Al0.75Ga0.25P/GaAs interface on In0.25Ga0.75P(001) by ML-HSE06+SOC (remark: this method failed a lab check) -> electron barrier from the first layer into the second 0.31 eV
Ga0.5625In0.4375As/GaSb0.5625As0.4375 interface on In0.35Ga0.65As(001) by ML-HSE06+SOC (remark: this method failed a lab check) -> electron barrier from the first layer into the second 0.51 eV
CdSe/GaSb0.5As0.5 interface on GaSb(001) by ML-HSE06+SOC (remark: this method failed a lab check) -> electron barrier from the first layer into the second 0.21 eV
In0.5625Ga0.4375As0.5625P0.4375/Al0.375In0.625As interface on ZnS0.25Te0.75(001) by ML-HSE06+SOC (remark: this method failed a lab check) -> electron barrier from the first layer into the second 0.17 eV
Ge0.9375Sn0.0625/AlAs on In0.375Ga0.625As(001) by ML-HSE06+SOC (remark: this method failed a lab check) -> electron barrier from the first layer into the second 0.29 eV
In0.5625Al0.0625Ga0.375As/InAs0.125P0.875 on InP(001) by ML-HSE06+SOC (remark: this method failed a lab check) -> electron barrier from the first layer into the second 0.22 eV
Ga0.8125Al0.1875P/Ga0.75In0.25As interface on In0.4375Ga0.5625P(001) by ML-HSE06+SOC (remark: this method failed a lab check) -> electron barrier from the first layer into the second -0.24 eV
Al0.9375In0.0625P/Zn0.875Cd0.125S0.625Te0.375 interface on GaAs(001) by ML-HSE06+SOC (remark: this method failed a lab check) -> electron barrier from the first layer into the second 0.29 eV
In0.3125Ga0.6875As0.375Sb0.625/AlAs0.5Sb0.5 on GaSb(001) by ML-HSE06+SOC (remark: this method failed a lab check) -> electron barrier from the first layer into the second 0.58 eV
Ga0.75In0.25Sb/Al0.5Ga0.5As0.75P0.25 interface on GaAs0.6875Sb0.3125(110) by ML-HSE06+SOC (remark: this method failed a lab check) -> electron barrier from the first layer into the second 0.27 eV
AlP0.4375As0.5625/AlAs interface on AlAs(001) by ML-HSE06+SOC (remark: this method failed a lab check) -> electron barrier from the first layer into the second 0.22 eV
Si0.03125Ge0.96875/Si0.53125Ge0.46875 on Si0.25Ge0.75(110) by ML-HSE06+SOC (remark: this method failed a lab check) -> electron barrier from the first layer into the second -0.16 eV
Al0.3125In0.6875As/In0.25Al0.25Ga0.5As interface on In0.75Al0.25As(001) by ML-HSE06+SOC (remark: this method failed a lab check) -> electron barrier from the first layer into the second 0.05 eV
In0.1875Ga0.8125As0.5P0.5/GaP0.1875As0.8125 interface on ZnS0.25Te0.75(001) by ML-HSE06+SOC (remark: this method failed a lab check) -> electron barrier from the first layer into the second -0.02 eV
In0.25Ga0.75As0.75Sb0.25/Al0.75Ga0.25As0.375Sb0.625 on AlSb(001) by ML-HSE06+SOC (remark: this method failed a lab check) -> electron barrier from the first layer into the second 0.99 eV
AlP/Ga0.6875In0.3125P interface on GaAs0.8125Sb0.1875(001) by ML-HSE06+SOC (remark: this method failed a lab check) -> electron barrier from the first layer into the second 0.46 eV